Surrogate-model predictions

formula & theory & remark & W$_{sep}$ [J m-2] \\
\hline
α-Ti$_{3}$SiC$_{2}$(0001) with an orthorhombic Mo$_{2}$C(010) overlayer & ML-estimated r²SCAN+rVV10 & - & 4.75 \\
cubic SrTiO$_{3}$(110) with a cubic Sc$_{3}$InN(110) overlayer & ML-estimated r²SCAN+rVV10 & this method failed a lab check: work of separation & 1.93 \\
P6/mmm La10Si8O3(10-10) on P63/m Ca5P3O12F(10-11) & ML-estimated r²SCAN+rVV10 & this method failed a lab check: work of separation & 0.95 \\
CsCl-type TbMg(110) with a MgCu2-type NdPt$_{2}$(110) overlayer & ML-estimated r²SCAN+rVV10 & - & 2.91 \\
La(111)/Pd$_{2}$Si(0001) (Fe2P type) interface & ML-estimated r²SCAN+rVV10 & this method has passed no lab check, and failed one on pairs that react & 3.05 \\
NaCl-type InTe(110) with a β-DyH$_{2}$(111) overlayer & ML-estimated r²SCAN+rVV10 & - & 1.22 \\
high-temperature BaSiO$_{3}$(001) with a hexagonal SrPd$_{5}$(0001) overlayer & ML-estimated r²SCAN+rVV10 & this method failed a lab check: work of separation & 0.97 \\
tetragonal AgInSe$_{2}$(101) with a hexagonal ScTe(10-10) overlayer & ML-estimated r²SCAN+rVV10 & this method failed a lab check: work of separation & 0.49 \\